melt-quenched amorphous 66.7Nb2O5-33.3SrO (mol%) / ML-r²SCAN with HSE06's shift (remark: a learned potential made the glass; this method failed a lab check) / predicted optical band gap (Tauc) 4.30 eV
amorphous Mg60Zr33Nb7 oxide / ML-r²SCAN with HSE06's shift (remark: a learned potential made the glass; this method failed a lab check) / predicted optical band gap (Tauc) 4.77 eV
amorphous Al73La16Hf11 oxide / ML-r²SCAN with HSE06's shift (remark: a learned potential made the glass; this method failed a lab check) / predicted optical band gap (Tauc) 6.12 eV
melt-quenched amorphous 52.9HfO2-17.4Ta2O5-11.6Al2O3-18.1ZrO2 (mol%) / ML-r²SCAN with HSE06's shift (remark: a learned potential made the glass; this method failed a lab check) / predicted optical band gap (Tauc) 4.96 eV
melt-quenched amorphous 43.9Al2O3-30.2HfO2-25.9TiO2 (mol%) / ML-r²SCAN with HSE06's shift (remark: a learned potential made the glass; this method failed a lab check) / predicted optical band gap (Tauc) 4.37 eV
melt-quenched amorphous Si0.75Mg0.25O0.667N0.722 / ML-r²SCAN with HSE06's shift (remark: a learned potential made the glass; this method failed a lab check) / predicted optical band gap (Tauc) 5.07 eV
melt-quenched amorphous Si30Ge19Te51 / ML-r²SCAN with HSE06's shift (remark: a learned potential made the glass; this method failed a lab check) / predicted optical band gap (Tauc) 0.86 eV
melt-quenched amorphous Ge51Sb8Se41 / ML-r²SCAN with HSE06's shift (remark: a learned potential made the glass; this method failed a lab check) / predicted optical band gap (Tauc) 0.60 eV
melt-quenched amorphous 81.6SnO2-9.5In2O3-6.7WO3-2.2Ga2O3 (mol%) / ML-r²SCAN with HSE06's shift (remark: a learned potential made the glass; this method failed a lab check) / predicted optical band gap (Tauc) 2.60 eV
amorphous Al47Si45Mg8 oxide / ML-r²SCAN with HSE06's shift (remark: a learned potential made the glass; this method failed a lab check) / predicted optical band gap (Tauc) 6.15 eV
melt-quenched amorphous Si31As11S58 / ML-r²SCAN with HSE06's shift (remark: a learned potential made the glass; this method failed a lab check) / predicted optical band gap (Tauc) 2.75 eV
melt-quenched amorphous 94Bi2O3-6Ta2O5 (mol%) / ML-r²SCAN with HSE06's shift (remark: a learned potential made the glass; this method failed a lab check) / predicted optical band gap (Tauc) 3.04 eV
melt-quenched amorphous Ge15Si15Se49Te21 / ML-r²SCAN with HSE06's shift (remark: a learned potential made the glass; this method failed a lab check) / predicted optical band gap (Tauc) 1.21 eV
melt-quenched amorphous 38.5MgO-30.2SiO2-27.1TiO2-4.2B2O3 (mol%) / ML-r²SCAN with HSE06's shift (remark: a learned potential made the glass; this method failed a lab check) / predicted optical band gap (Tauc) 4.51 eV
melt-quenched amorphous Sb8La4Se84S4 / ML-r²SCAN with HSE06's shift (remark: a learned potential made the glass; this method failed a lab check) / predicted optical band gap (Tauc) 1.34 eV
amorphous Sc53Si27La13Hf7 oxide / ML-r²SCAN with HSE06's shift (remark: a learned potential made the glass; this method failed a lab check) / predicted optical band gap (Tauc) 5.77 eV
melt-quenched amorphous 46.3SnO2-40.7GeO2-13P2O5 (mol%) / ML-r²SCAN with HSE06's shift (remark: a learned potential made the glass; this method failed a lab check) / predicted optical band gap (Tauc) 3.56 eV
melt-quenched amorphous Si0.45Hf0.3Al0.25O0.75N0.75 / ML-r²SCAN with HSE06's shift (remark: a learned potential made the glass; this method failed a lab check) / predicted optical band gap (Tauc) 4.08 eV
melt-quenched amorphous 74BaO-10.5Al2O3-15.5SiO2 (mol%) / ML-r²SCAN with HSE06's shift (remark: a learned potential made the glass; this method failed a lab check) / predicted optical band gap (Tauc) 4.58 eV
melt-quenched amorphous Mg0.56Si0.44O0.705N0.49 / ML-r²SCAN with HSE06's shift (remark: a learned potential made the glass; this method failed a lab check) / predicted optical band gap (Tauc) 4.52 eV
melt-quenched amorphous Sb6Te84S10 / ML-r²SCAN with HSE06's shift (remark: a learned potential made the glass; this method failed a lab check) / predicted optical band gap (Tauc) 0.49 eV
melt-quenched amorphous Al0.6Si0.32B0.08O0.813N0.565 / ML-r²SCAN with HSE06's shift (remark: a learned potential made the glass; this method failed a lab check) / predicted optical band gap (Tauc) 5.02 eV
amorphous Cu79Pb21 oxide / ML-r²SCAN with HSE06's shift (remark: a learned potential made the glass; this method failed a lab check) / predicted optical band gap (Tauc) 3.01 eV
melt-quenched amorphous 45.6SiO2-43.3TeO2-11.1La2O3 (mol%) / ML-r²SCAN with HSE06's shift (remark: a learned potential made the glass; this method failed a lab check) / predicted optical band gap (Tauc) 4.10 eV